| formula | symmetry | system | theory | remark | result |
|---|---|---|---|---|---|
| tetragonal PaAs2(001) covered by anti-ThCr2Si2-type Gd2BiO2(103) | - | - | ML-r²SCAN+rVV10 | this method failed a lab check | ideal work of separation 1.08 J m-2 |
| YAgGeTe3 | R3m | Sb-on-Ge substitution, at the allowed chemical potentials that minimize its formation energy | ML-r²SCAN+rVV10 with HSE06 band edges | further charges may be stable | energy of defect formation with the Fermi level at the gap centre 0.56 eV |
| sodium tetraborate | I41cd | 300 K | ML-r²SCAN | - | lattice thermal conductivity without isotope scattering 1.98 W/(m·K) |
| LiMg2ScS4 | P2/m | - | ML-r²SCAN | - | ΔE_f -1.83 eV/atom |
| cubic AlP(100) covered by chalcopyrite CuAlTe2(110), coincidence cell 2 | - | - | ML-r²SCAN+rVV10 | this method failed a lab check | ideal work of separation 1.19 J m-2 |
| Y6Fe2Zn | Immm | (001) slab | ML-PBEsol | - | electron work function 3.07 eV |
| TlUF5 | P4/n | - | ML-r²SCAN and HSE06 | - | static dielectric constant ε_0 14.3 |
| bismuth | R-3m | dilute Sn impurity | ML-r²SCAN+rVV10 | - | heat of solution ΔH_sol from the pure element 0.24 eV |